Rough figures, taken from calculations and perturbed at random

baddeleyite-type HfO2, substitutional Ba impurity at the Hf site (Ba_Hf)
functional: approximate HSE06 hybrid DFT
remark: the host may rearrange around Ba_Hf(0)
(0/2−) thermodynamic transition level above the valence band edge: 1.21 eV

YF3 in Pnma, Ti migration by the interstitial mechanism, orthorhombic, charge +4
functional: approximate r2SCAN meta-GGA
migration barrier height along [0 1 0]: 1.21 eV

corundum Al2O3, Ag_i diffusion, q=+1
functional: approximate r2SCAN meta-GGA
migration barrier within the (0 0 1) plane: 1.55 eV

Ga2O3 in C2/m, Ca migration by the interstitial mechanism, β-phase, charge +2
functional: approximate r2SCAN meta-GGA
migration barrier height along [0 1 0]: 0.44 eV

HfZrO4 in Pc, C on O's site next to Sc on Hf's site, an ordered alloy
functional: approximate HSE06 hybrid DFT
binding energy Eb for C_O^3+ + Sc_Hf^- ⇌ (C_O-Sc_Hf)^2+ (positive means attraction): 1.03 eV

monoclinic ZrO2, S_i diffusion, q=+2
functional: approximate r2SCAN meta-GGA
migration barrier within the (1 0 0) plane: 2.56 eV

alpha-quartz SiO2, pair made of a substitutional S impurity at the O site and a substitutional Ga impurity at the Si site (S_O–Ga_Si)
functional: approximate HSE06 hybrid DFT
remark: Ga_Si–S_O(+3) has rearranged away from the named sites; Ga_Si–S_O(+3) may not be converged; S_O(+2) may not be converged; the host may rearrange around S_O(+2)
binding energy Eb for Fermi level at the valence band maximum (positive means attraction): 4.74 eV

4H-SiC in P6_3mc, No. 186, pair made of a substitutional N impurity at the C site and a substitutional Cl impurity at the C site (N_C–Cl_C)
functional: approximate HSE06 hybrid DFT
binding energy Eb for Cl_C^2+ + N_C^+ ⇌ (Cl_C-N_C)^3+ (positive means attraction): -0.79 eV

wurtzite GaN in P63mc, F on N's site next to Sn on Ga's site
functional: approximate HSE06 hybrid DFT
binding energy Eb for F_N^2+ + Sn_Ga^+ ⇌ (F_N-Sn_Ga)^3+ (positive means attraction): -1.12 eV

α-SnO in P4/nmm, No. 129, pair made of a substitutional Na impurity at the Sn site and a substitutional In impurity at the Sn site (Na_Sn–In_Sn)
functional: approximate HSE06 hybrid DFT
binding energy Eb for neutral pair from neutral constituents (positive means attraction): 0.09 eV

2H-MoS2 in P6_3/mmc, No. 194, pair made of a Mo monovacancy and a substitutional N impurity at the S site (V_Mo–N_S)
functional: approximate HSE06 hybrid DFT
remark: N_S–v_Mo(-1) can rearrange into a lower defect; N_S–v_Mo can rearrange into a lower defect
binding energy Eb for N_S^0 + V_Mo^- ⇌ (N_S-V_Mo)^- (positive means attraction): 1.11 eV

hexagonal La2O3 in P-3m1, No. 164, pair made of a La monovacancy and a substitutional Ge impurity at the La site (V_La–Ge_La)
functional: approximate HSE06 hybrid DFT
remark: the host may rearrange around Ge_La–v_La(0); Ge_La–v_La can rearrange into a lower defect; the host may rearrange around v_La(0)
binding energy Eb for neutral pair from neutral constituents (positive means attraction): 3.22 eV

Ru in P63/mmc, C migration by the interstitial mechanism, hcp
functional: approximate r2SCAN meta-GGA
migration barrier height along [0 0 1]: 1.6 eV

cubic Sc2O3 in Ia-3, Al on Sc's site next to Mg on Sc's site
functional: approximate HSE06 hybrid DFT
remark: the host may rearrange around Al_Sc–Mg_Sc(+1); the host may rearrange around Mg_Sc(+1)
binding energy Eb for Al_Sc^0 + Mg_Sc^+ ⇌ (Al_Sc-Mg_Sc)^+ (positive means attraction): -0.18 eV

tungstenite (WS2) in P6_3/mmc, No. 194, pair made of a W monovacancy and a substitutional Cl impurity at the S site (V_W–Cl_S)
functional: approximate HSE06 hybrid DFT
binding energy Eb for neutral pair from neutral constituents (positive means attraction): 3.12 eV

β-Si3N4, pair made of a substitutional Mg impurity at the Si site and a substitutional Mg impurity at the Si site (Mg_Si–Mg_Si)
functional: approximate HSE06 hybrid DFT
remark: the host may rearrange around Mg_Si–Mg_Si(-1)
(−/2−) thermodynamic transition level above the valence band edge: 1.31 eV